Estimates, from a fitted model

# ML-estimated compression modulus [GPa]; ML-estimated melting temperature [K]; ML-estimated hardness [GPa]; ML-estimated linear thermal expansion coefficient [10⁻⁶/K]; ML-estimated thermal conductivity [W/(m K)]
RbSi8 82 1253 7.0 9.1 15
LiGdBr4 23.7 863 0.81 24.8 0.8
IrP4 165 1720 14.7 5.7 26
YGaSO2 124 1878 6.8 8.3 8
Cu3B2(SnS4)3 48.0 977 2.82 11.9 1.5
VC0.3Ti0.7 170 2047 9.0 7.4 14
Ti3Ge 119 1851 9.0 10.9 13
TiMn2Ge3O10 133 1427 7.2 6.9 2.4